| compound | space group | method | remark | result |
|---|---|---|---|---|
| Er3Ag3Sb4 | I-43d | ML-HSE | 4f levels left out | estimated E_g (direct) 1.03 eV |
| Ge3AuO6 | Cmmm | ML-r²SCAN | - | elastic modulus c33 364 GPa |
| Ag2Fr3Sc5O10 | Cmcm | ML-r²SCAN | - | Young modulus 94 GPa |
| PuTl2NaI6 | R3 | ML-r2SCAN+U+rVV10 | - | estimated E_g (direct) 1.78 eV |
| Al0.3125In0.6875As/InP0.875As0.125 interface, strained to InAs (110) | - | ML-HSE06 + SOC | - | estimated band gap E_g of InAs0.125P0.875 0.79 eV |
| C14H8NbFeN7 | C2/m | ML-r2SCAN+rVV10 shifted to the HSE06 gap | - | static index of refraction (electronic only) 2.01 |
| AuCaF6 | C2/m | ML-r²SCAN | - | e⁻ polaron eff. mass 14.0 m_0 |
| Fe2Tl3F7 | F222 | ML-r2SCAN+U | - | net magnetic moment μ 0.000 μB per atom |